1. TbAlV<sub>2</sub>Bi<sub>2</sub>O<sub>11</sub> (P-3m1): ML-DFT-r2SCAN modulus of elasticity in shear 49 GPa